Machine-learning estimates, not calculations

- beta-Ga2O3, Sc_Ga-Zn_Ga complex: ML-predicted HSE06 (remark: shallow levels aren't counted) thermodynamic 0/-1 level above the valence band 0.98 eV
- orthorhombic Si2N2O, La substituting for Si and Be on the Si sublattice side by side: ML-predicted HSE06 (remark: shallow levels aren't counted) transition level above valence band (-1/-2) 2.41 eV
- α-SnO, nearest-neighbour pair of a single In atom replacing Sn and the La_Sn substitutional defect: surrogate HSE06 (remark: shallow levels aren't counted) transition level above valence band (0/-2) 0.59 eV
- diamond cubic Si (Fd-3m), interstitial Co beside a Pd atom occupying a Si site: ML-estimated HSE06 (remark: shallow levels aren't counted) 0/-1 level relative to the VBM 0.89 eV
- HfZrO4 (Pc), vacant O site beside substitutional W on the Hf sublattice, an ordered alloy: ML-estimated HSE06 (remark: shallow levels aren't counted) -1/-2 ionization level above the VBM 4.65 eV
- wurtzite GaN (P63mc), Sr substituting for Ga directly beside substitutional Be on the Ga site: ML-estimated HSE06 (remark: shallow levels aren't counted) E(0/-1) − E_VBM 0.86 eV
- diamond, complex of the Ti-on-C substitution and C at an interstitial site at nearest-neighbour separation: ML-predicted HSE06 (remark: shallow levels aren't counted) ε(+2/+1) above the valence band maximum 1.1 eV
- cubic Sc2O3 (Ia-3), single O atom replacing Sc paired with the Ti-on-Sc substitution at nearest-neighbour distance: surrogate HSE06 (remark: shallow levels aren't counted) ε(-2/-3) above the valence band maximum 4.43 eV
- anatase TiO2, oxygen vacancy next to an extra, interstitial cobalt atom: ML-predicted HSE06 (remark: shallow levels aren't counted) thermodynamic +5/+4 level above the valence band 1.37 eV
- InGaZnO4 (P2/m), Mg at a Ga site beside a La atom occupying an In site, an ordered alloy: ML-estimated HSE06 (remark: shallow levels aren't counted) transition level for +1/0 relative to the VBM 0.17 eV
- quartz (SiO2) (P3221), extra, interstitial sodium atom beside an iron atom occupying a silicon site: surrogate HSE06 (remark: shallow levels aren't counted) thermodynamic 0/-2 level above the valence band 7.31 eV
- zinc-blende ZnSe (F-43m), 1NN complex of Li occupying one Zn site with Te occupying one Se site: ML-HSE06 (remark: shallow levels aren't counted) +1/-1 level relative to the VBM 0.54 eV
- cassiterite (SnO2), Ga_Sn-Ge_Sn pair: estimated HSE06 (remark: shallow levels aren't counted) +1/0 charge-state transition energy above the VBM 0.37 eV
- 2H-WS2 (P63/mmc), scandium in place of one tungsten atom next to a Zr_W substitution: surrogate HSE06 (remark: shallow levels aren't counted) -2/-3 thermodynamic level (from VBM) 1.23 eV
- zinc-blende GaAs, Re occupying one Ga site with the O_i defect as its nearest neighbour: estimated HSE06 (remark: shallow levels aren't counted) transition level for 0/-1 relative to the VBM 1.33 eV
- HfSiO4 (I41/amd), vacant Si site paired with a single Al atom replacing Hf at nearest-neighbour distance: surrogate HSE06 (remark: shallow levels aren't counted) transition level above valence band (-2/-4) 3.46 eV
- zinc-blende SiGe, complex of the Au_Ge substitutional defect and one Pt atom in place of a host Si atom at nearest-neighbour separation, an ordered alloy: ML-estimated HSE06 (remark: shallow levels aren't counted) ε(-1/-2) referenced to the valence band edge 0.87 eV
- tetragonal SrTiO3, Ag substituting for Sr with the Zr-on-Ti substitution as its nearest neighbour: ML-HSE06 (remark: shallow levels aren't counted) energy of the 0/-1 transition above the valence band top 0.67 eV
- α-Al2O3 (R-3c), Fe at an Al site paired with a vacancy on the Al site: ML-estimated HSE06 (remark: shallow levels aren't counted) (-3/-4) level measured from the valence band maximum 5.61 eV
- bixbyite Y2O3, Lu in place of one Y atom paired with a Be_i interstitial: estimated HSE06 (remark: shallow levels aren't counted) ε(+2/0) referenced to the valence band edge 4.35 eV
- monoclinic ZrO2 (P21/c), extra, interstitial nitrogen atom next to an oxygen atom at an interstitial site: ML-estimated HSE06 (remark: shallow levels aren't counted) -1/-3 thermodynamic level (from VBM) 3.14 eV
- baddeleyite-type HfO2, Re on Hf's site next to Si on Hf's site: ML-HSE06 (remark: shallow levels aren't counted) ε(-3/-4) − E_V 5.51 eV
- wurtzite AlN (P63mc), C on the N sublattice directly beside one Sn atom in place of a host Al atom: estimated HSE06 (remark: shallow levels aren't counted) transition level above valence band (0/-2) 5.26 eV
- bixbyite In2O3, complex of S in place of one O atom and a Mn interstitial: ML-HSE06 (remark: shallow levels aren't counted) +3/+2 level, VBM-referenced 1.33 eV